Estimated by a model fitted to DFT

[ML-HSE06] 3C-SiC, Ni_{i} diffusion, singly positive: migration barrier = 1.87 eV